Surrogate-model predictions

ML-r²SCAN+rVV10 predicts that tetragonal Ti5Se4(100) on top of hexagonal gallium nitride (10-10) (remark: this method failed a lab check: work of separation) has a work of separation of 0.72 J/m2.
ML-r²SCAN+rVV10 predicts that L12 NbRh3(110) on top of tetragonal copper gallium sulfide (101) (remark: this method failed a lab check: work of separation) has a work of separation of 2.43 J/m2.
ML-r²SCAN+rVV10 gives orthorhombic titanium digermanide (111) on top of orthorhombic tin sesquisulfide (001) (remark: this method failed a lab check: work of separation) a work of separation of 0.44 J/m2.
ML-r²SCAN+rVV10 predicts that a strontium(001)/dititanium nitride (101) stack (remark: this method has passed no lab check, and failed one on pairs that react) has a work of separation of 1.42 J/m2.
ML-r²SCAN+rVV10 gives orthorhombic strontium stannate (010) on top of cubic cobalt(II,III) oxide (100) a work of separation of 2.41 J/m2.
ML-r²SCAN+rVV10 gives cubic SrHg(100) on top of face-centered cubic gold(110) a work of separation of 2.61 J/m2.
ML-r²SCAN+rVV10 gives hexagonal magnesium(0001) on top of orthorhombic dimolybdenum carbide (010) a work of separation of 2.89 J/m2.
ML-r²SCAN+rVV10 predicts that Pm-3m ThRh3(100) on P4/nmm CaHCl(001) (remark: this method failed a lab check: work of separation) has a work of separation of 0.58 J/m2.
ML-r²SCAN+rVV10 gives I4/mcm Nb5Si3(101) on P4/nmm InBi(102) a work of separation of 2.23 J/m2.
ML-r²SCAN+rVV10 predicts that cubic V3Sb(110) on top of orthorhombic Ba2ZnBi2(010) (remark: this method failed a lab check: work of separation) has a work of separation of 1.71 J/m2.
ML-r²SCAN+rVV10 predicts that CaF2-type nickel disilicide (111) on top of monoclinic yttrium disilicate (110) (remark: this method failed a lab check: work of separation) has a work of separation of 0.97 J/m2.
ML-r²SCAN+rVV10 gives C2/m Ni3Sn4(100) on P21212 Pd7Se4(010) a work of separation of 2.79 J/m2.